## Cs2CeSc2S6 (space group C2/m)
ML-r²SCAN+rVV10 results
formation energy from the elements: -2.04 eV per atom

## KTa0.25Sb0.75O3/La0.5Y0.5GaO3 grown on SrTiO3(001)
an ML model of a dielectric-dependent hybrid + SOC results
remark: this method failed a lab check
band offset VBM(KTa0.25Sb0.75O3) − VBM(La0.5Y0.5GaO3): -0.56 eV

## CaRhB4 (space group Cmmm), (010) surface
ML-r2SCAN results
γ_surf: 1.96 J/m^2

## NiScTeO6 (space group P42nm), neutral Ni vacancy, Ni-rich
ML-r²SCAN+U results
formation energy E_f: 5.91 eV